Estimated by a model fitted to DFT

{"formula": "polar orthorhombic HfO2", "case": "Mn_i migration, q=+2", "xc": "ML-predicted r2SCAN", "migration barrier [eV]": 2.72}
{"formula": "4H-SiC", "sg": "P63mc", "case": "Au on C's site next to Cd on Si's site", "xc": "ML-estimated HSE06", "binding energy (positive if they attract) (between neutral defects) [eV]": 2.57}